Machine-learning estimates, not calculations

compound & symmetry & system & functional & migration barrier [eV] \\
\hline
diamond-cubic Ge & - & diffusion of interstitial Mo, 2+ charge state & ML-predicted r2SCAN meta-GGA & 0.99 \\
zinc blende GaP & - & diffusion of interstitial S, 2+ charge state & ML-r2SCAN meta-GGA & 1.41 \\
Si & Fd-3m & vanadium migration by the interstitial mechanism, diamond-cubic, charge +1 & estimated HSE06 hybrid DFT & 1.4 \\
SiC & P63mc & Ta migration by the interstitial mechanism, 4H, charge +2 & estimated r2SCAN meta-GGA & 1.95 \\